compound & functional & remark & result \\
\hline
RbCaF$_3$(100) [Pm-3m]/LiI(100) [Fm-3m] & ML-r²SCAN+rVV10 with HSE06 band edges & - & valence-band edge of the film above that of the substrate -4.1 eV \\
SrHfO$_3$/AgTaO$_3$ interface on a (001) Y$_{0.5}$Bi$_{0.5}$Ga$_{0.75}$Lu$_{0.25}$O$_3$ substrate & an ML model of a dielectric-dependent hybrid + SOC & this method failed a lab check & valence-band edge of the first layer above that of the second layer -1.0 eV \\